Approximate values: calculated results with some random noise added.

Q: What is the approximate r²SCAN conduction band offset (Si0.5Ge0.5 less Si) for the Si$_{0.5}$Ge$_{0.5}$/Si(111) interface (remark: the alloy is an ordered stand-in)? A: 0.15 eV.
We consider a Σ = 17 (410) CSL boundary in copper whose large-volume site is occupied by a substitutional oxygen impurity, for which the approximate r2SCAN (Ansatz, on a learned potential's structure, coarse mesh) segregation energy per defect is about -1.31 eV.
In this work, the metastable transition level below conduction band (0/-1) for a H interstitial defect neighboring a missing Ti atom in rutile (TiO$_2$) (remark: sensitive to the host's soft mode; the host may rearrange around v_Ti–H_i(0)) at the approximate HSE06 level is 2.5 eV.
For the 2D heterostructure Bi$_2$Te$_2$Se/ZrNBr, we find the approximate r2SCAN+rVV10 with HSE06 band edges electron barrier from the lower sheet into the upper to be -0.11 eV.
Method: approximate HSE06 + SOC; property: electron barrier from the first layer into the second; structure: the Al$_x$Ga$_{1-x}$As (x = 0.875)–AlAs$_{1-x}$Sb$_x$ (x = 0.0625) heterointerface (substrate: GaAs(001)); value: about -0.2 eV.
The entry for HgCdO$_2$(100) grown on Li$_2$CeN$_2$(0001) records the approximate r2SCAN+rVV10 with HSE06 band edges conduction offset (film less substrate) as about -2.32 eV.
According to approximate r2SCAN+rVV10 with HSE06 band edges, the hole barrier for SnSe$_2$ monolayer contacted by Rh(111) (remark: the sheet didn't stay whole; this method failed a lab check: a barrier's change between two contacts, against spectra) equals 1.21 eV.
As for a-Y$_{0.33}$Si$_{0.67}$/Si contact sample #4 with Si-site As in the film (site #3, neighbors 3 × Y, 3 × Si), the segregation energy from the bulk with approximate HSE06 + SOC comes out at -1.44 eV.
When a missing As atom neighboring Si on the As site in zinc-blende GaAs (#216) is treated with approximate r²SCAN, the metastable transition level above valence band (-1/-2) is about 0.68 eV.
The approximate HSE06 prediction for the metastable transition level above valence band (+1/0) of Al on the Hf site neighboring Al on the Hf site in monoclinic HfO$_2$ (#14) is 0.06 eV.
